Q: What does ML-r2SCAN give for Sc3Hf4ZrN8 (R-3m)?
A: The bulk modulus B0 is 254 GPa.

Task: estimate the ML-r2SCAN result for amorphous Cu79Nb18Ta3 oxide (remark: a learned potential made the glass).
Answer: static relative permittivity εr 17.2